compound & space group & theory & resistivity–mean free path product along the best axis [×10⁻¹⁶ Ω m²] \\
\hline
Fe1 Ir6 Rh5 & C2, monoclinic & ML-r²SCAN & 9 \\